Q: What does ML-HSE06 hybrid DFT give for Nb3ScNa11KO16 (P1)?
A: The predicted energy gap is 4.45 eV.

Task: estimate the ML-HSE06 hybrid DFT result for Au2PbF8 (I422).
Answer: predicted energy gap 3.72 eV

Q: What does ML-HSE06 hybrid DFT give for C10H8FN3O4 (P21)?
A: The predicted energy gap is 3.36 eV.

Q: What does ML-HSE06 hybrid DFT give for CsMnTe2 (C2/m)?
A: The predicted energy gap is 0.00 eV.